Calculated results with some random noise added

{"formula": "HfO2", "sg": "Pca21", "case": "C on O's site next to interstitial H", "xc": "approximate HSE06 hybrid DFT", "binding energy of the complex for Fermi level in the middle of the gap (energy cost of separating the pair) [eV]": 1.9}